Task: estimate the ML-r2SCAN+rVV10 result for the NbC(110)–Na(110) interface (remark: this method failed a lab check).
Answer: work of separation 1.69 J/m²